Estimates from a network trained on simulations for materials that may not exist.

* PdVS4 (R-3m): ML-DFT-r2SCAN G-modulus 19.3 GPa
* Ir3AsN (010) (No. 63): ML-DFT-PBEsol surface formation energy 0.80 J m-2
* MgFe3O13P3 (No. 11): ML-r2SCAN+U and HSE06 ε_s 9.8
* amorphous Se0.47Ge0.43Sb0.1: ML-DFT-r2SCAN (remark: a learned potential made the glass) static dielectric constant 21.9
* Cr2RaO6 (No. 12): ML-DFT-r2SCAN (remark: without LO-TO splitting) highest Γ-point phonon frequency 925 cm⁻¹
* amorphous Sb0.35Se0.26S0.21As0.18: ML-r2SCAN+D3 (remark: a learned potential made the glass) estimated bandgap without tail states 1.46 eV
* RuMo on amorphous HfO2: ML-DFT-r2SCAN (remark: a learned potential made the glass) rigid work of separation 2.54 J m-2
* La3SiTe3 (20-1) (No. 12): ML-DFT-PBEsol WF 3.65 eV